Machine-learning estimates, not calculations

[ML-estimated r2SCAN] Si in Fd-3m, +2 state of substitutional W on the Si sublattice diffusing with a Si vacancy, diamond-cubic: kinetic barrier to long-range diffusion = 2.09 eV
[surrogate HSE06] β-Si3N4, Nb on the Si sublattice adjacent to substitutional P on the Si site: neutral-state association energy = 1.84 eV
[surrogate HSE06] wurtzite GaN, single As atom replacing Ga paired with the Co interstitial at nearest-neighbour distance (remark: shallow levels aren't counted): transition level above valence band (+3/+1) = 1.66 eV
[ML-predicted HSE06] monoclinic HfO2, single C atom replacing O directly beside W occupying one Hf site (remark: shallow levels aren't counted): ε(-1/-2) − E_V = 4.77 eV
[ML-predicted HSE06] 4H-SiC in P63mc, vanadium (V, which isn't a vacancy) on Si's site next to interstitial Fe: association energy (energy cost of separating the pair) for neutral defects = 1.54 eV
[ML-HSE06] InGaZnO4 in P2/m, Be on Zn's site next to Fe on In's site, an ordered alloy (remark: shallow levels aren't counted): transition level above valence band (0/-1) = 2.58 eV
[surrogate HSE06] bixbyite In2O3, one Sn atom in place of a host In atom directly beside one P atom in place of a host In atom (remark: shallow levels aren't counted): +3/+1 charge-state transition energy above the VBM = 2.24 eV
[surrogate HSE06] alpha-Al2O3, Be_Al-La_Al pair: binding energy with the Fermi level at mid-gap = 0.38 eV
[ML-estimated HSE06] rutile GeO2, C replacing an O atom paired with a Sc atom occupying a Ge site: binding energy (positive if they attract) (C_O(+4) + Sc_Ge(-1) → C_O–Sc_Ge(+3)) = 2.11 eV
[surrogate HSE06] diamond, phosphorus atom occupying a carbon site beside an Ag_C substitution: binding energy (positive if they attract) (Ag_C(-1) + P_C(+1) → Ag_C–P_C(0)) = 2.27 eV
[ML-HSE06] zinc-blende GaAs, Li interstitial in the first coordination shell of an extra Cu atom between lattice sites: binding energy (positive if they attract) (Fermi level at the valence band's top) = -0.14 eV
[ML-HSE06] β-Ga2O3, interstitial Sr in charge state +2: migration enthalpy = 0.82 eV
[ML-estimated HSE06] ceria (CeO2) in Fm-3m, extra H atom between lattice sites directly beside Sn substituting for Ce: binding energy in the neutral charge state = 0.66 eV
[ML-HSE06] 2H-WSe2, Ga on Se's site next to interstitial Co: pair binding energy at total charge +1 = 0.49 eV
[ML-predicted HSE06] HfZrO4 in Pc, Si on Hf's site next to Ta on Zr's site, an ordered alloy (remark: shallow levels aren't counted): thermodynamic charge transition level (+1/-1) from the valence band = 4.78 eV
[ML-estimated HSE06] bulk hexagonal BN, complex of magnesium at a boron site and interstitial chlorine (remark: shallow levels aren't counted): location of ε(+2/+1) above the valence band edge = 0.07 eV
[ML-HSE06] wurtzite ZnO, one Ta atom in place of a host Zn atom and Si substituting for Zn on neighbouring sites (remark: shallow levels aren't counted): transition level for +5/+4 relative to the VBM = 1.23 eV
[estimated HSE06] zinc-blende ZnSe, interstitial Cl next to interstitial Co: pair binding energy for a Fermi level at the conduction band's bottom = 0.68 eV
[ML-estimated HSE06] CuAu-type InGaAs2, nearest-neighbor pair of a Li_In substitution and boron in place of one gallium atom, an ordered alloy (remark: shallow levels aren't counted): energy of the -1/-2 transition above the valence band top = 0.26 eV
[ML-estimated HSE06] AlN in P63mc, As_int carrying total charge +3, wurtzite: diffusion barrier = 1.64 eV
[ML-DFT-HSE06] diamond-cubic Ge in Fd-3m, C on Ge's site next to vanadium (V, which isn't a vacancy) on Ge's site: Eb (EF at midgap, positive = bound) = 0.42 eV
[ML-estimated HSE06] MgO in Fm-3m, Ca on Mg's site next to S on O's site: fixed-charge binding energy for Ca_Mg(0) + S_O(+4) → Ca_Mg–S_O(+4) = 0.36 eV
[estimated HSE06] monoclinic ZrO2, extra Fe atom between lattice sites and substitutional Zn on the Zr site side by side (remark: shallow levels aren't counted): -1/-2 level relative to the VBM = 4.31 eV
[surrogate HSE06] α-quartz SiO2, single Te atom replacing O adjacent to the Mg-on-Si substitution: binding energy (positive if they attract) (Mg_Si(-2) + Te_O(0) → Mg_Si–Te_O(-2)) = 0.84 eV